Estimated by a model fitted to DFT

At the surrogate r²SCAN+rVV10 level, W(110) on Ti-ended Ti2GaC(0001) (211 MAX structure) (remark: this method has passed no lab check, and failed one on pairs that react) shows a W_sep of 5.72 J/m^2.
At the surrogate r²SCAN+rVV10 level, SrHg(111) [Pm-3m] with an indium(101) [I4/mmm] overlayer shows a W_sep of 1.33 J/m^2.